Formula  Space group  Method  Bulk modulus B0 [GPa]
Nb4SnC2Se  P-6m2  ML-r2SCAN  178
Ni3RhPd2  C2/m, no. 12  ML-r2SCAN  198
ScTi2Sn  Cmcm  ML-r2SCAN  92
SrMgIn2  Cmcm, no. 63  ML-r2SCAN  37.0